1. RaTa7O9 (P4/mmm, no. 123): an ML model of the bands' velocities (r2SCAN, with PBEsol's spin-orbit correction) ħω_p (r²SCAN) 3.00 eV
2. amorphous Sb0.45As0.33Te0.22: ML-r2SCAN+rVV10 (remark: a learned potential made the glass) Young's modulus 28.7 GPa
3. Cd0.8125Zn0.1875S/AlP heterojunction, pseudomorphic on Ge(110): ML-HSE06+SOC (remark: this method failed a lab check) valence-band edge of the first layer above that of the second layer -0.66 eV
4. crystalline TcTi on amorphous HfO2 with 7 O/nm² between them: ML-DFT-r2SCAN (remark: a learned potential made the glass) work of adhesion Wad for rigid separation 3.63 J m-2
5. YIrBi (F-43m, no. 216): ML-DFT-r2SCAN (remark: without LO-TO splitting) highest optical phonon frequency at Γ 155 cm-1
6. amorphous Ta0.89Ti0.07Ba0.04Ox: ML-r2SCAN+rVV10 (remark: a learned potential made the glass) Young's modulus 90 GPa
7. Pt(001) coating on Ta-terminated Ta2N(10−11) (ε-Fe2N structure): ML-r2SCAN+rVV10 (remark: this method failed a lab check) reversible work per unit area to separate the interface into two free surfaces 5.95 J m-2
8. amorphous zirconium silicon oxynitride (Zr0.63Si0.37O1.357N0.429): ML-r2SCAN+rVV10 (remark: a learned potential made the glass) mass density ρm 4.52 g/cm^3
9. NiSnGe6Mo3Pd(1 1 0) surface (Cm, no. 8): ML-BEEF-vdW, on RPBE's structures E_ads(O) from BEEF-vdW -0.18 eV
10. Ni8Au4N (P4/mmm): ML-DFT-r2SCAN shear elastic modulus 52 GPa
11. In(101) coating on MgTiO3(10−14) (ilmenite structure): ML-r2SCAN+rVV10 (remark: this method failed a lab check) reversible work per unit area to separate the interface into two free surfaces 0.51 J m-2
12. amorphous Ta96Ba4 oxide: ML-r2SCAN with HSE06's shift (remark: a learned potential made the glass; this method failed a lab check) predicted optical gap E_opt from Tauc extrapolation 4.66 eV
13. α-CaF2(110)/cubic LaAlO3(110) heterostructure: ML-r2SCAN+rVV10 with HSE06 band edges valence-band edge of the film above that of the substrate -3.16 eV
14. cubic YPd3(110) on monoclinic Cu2GeSe3(010): ML-r2SCAN+rVV10 (remark: this method failed a lab check) work per unit area to separate the interface into two free surfaces 2.21 J m-2
15. hexagonal NaO(10-10)/cubic NaCl(100) heterostructure: ML-r2SCAN+rVV10 with HSE06 band edges valence-band edge of the film above that of the substrate 2.30 eV
16. 4H-SiC–Ga0.6Hf0.4O1.7 interface: ML-r2SCAN with hybrid band edges (remark: a learned potential made the glass; this method failed a lab check) conduction-band edge of the insulator above that of the semiconductor -0.08 eV